Compound & Symmetry & Method & Remark & Result \\
\hline
LaYGe$_{2}$ & #31 & ML-DFT-r2SCAN & - & bulk over shear modulus 1.54 \\
YPaO$_{4}$ & #12 & ML-r2SCAN+rVV10 & - & distance to the next valence band 0.452 eV \\
Mg2SnSiP4 & I-4 & ML-DFT-HSE06 & - & birefringence 0.059 \\
Ba$_{2}$AlBiTe$_{3}$O$_{2}$ & #166 & ML-r2SCAN shifted to the HSE06 gap + SOC & - & birefringence at 589 nm 1.03 \\
Si$_{0.96}$P$_{0.04}$O$_{2.02}$ glass & - & ML-r2SCAN+rVV10 & a learned potential made the glass & mean coordination of the cations 4.01 \\
Al$_{2}$SnS & #122 & ML-DFT-r2SCAN & - & largest clamped film e31f 0.272 C/m² \\
Si$_{4}$MoIrAu$_{4}$ & #12 & ML-DFT-r2SCAN & - & universal anisotropy index 1.33 \\
Pd5Ta2Sn & I4/mmm & ML-DFT-r2SCAN & - & cohesive energy with spin-orbit coupling 5.23 eV/atom \\
La$_{2}$TiPoO$_{7}$ & #63 & ML-r2SCAN + SOC & - & conduction spin splitting coefficient α 0.0000 eV Å \\
W2Ru3Sc & P4/mmm & ML-DFT-r2SCAN & - & cohesive energy 6.69 eV/atom \\
Ca$_{7}$GeMo$_{8}$O$_{32}$ & #1 & ML-DFT-r2SCAN & - & distance to the next valence band of its spin 0.898 eV \\
ordered Ga$_{0.25}$Al$_{0.75}$Te & #1 & ML-r2SCAN+rVV10 & - & formation energy with spin-orbit coupling -0.40 eV/atom \\